Surrogate-model predictions

Within surrogate r²SCAN+rVV10, ZnTe (111)B deposited on SrIn<sub>2</sub>P<sub>2</sub> (0001) is found to have a work of separation of 1.01 J m-2.